Surrogate-model predictions

When Pnma Ru4Si3(001) on I4/mmm TaNi2(110) is calculated with ML-estimated r2SCAN+rVV10, the work of separation (WoS) is 4.77 J m⁻².
When P63/mmc Co(0001) on top of Fm-3m PrH2(111) is calculated with ML-estimated r2SCAN+rVV10, the work of separation (WoS) is 2.77 J m⁻².
When Pm-3n Nb3Pt(111) on top of Fm-3m HfO2(111) is calculated with ML-estimated r2SCAN+rVV10 (remark: this method failed a lab check: work of separation), the work of separation (WoS) is 2.03 J m⁻².
We ran ML-estimated r2SCAN+rVV10 on P63/mmc TiSe(10-10) on top of Cmcm SrSn(010) and found that its work of separation (WoS) is 0.6 J m⁻².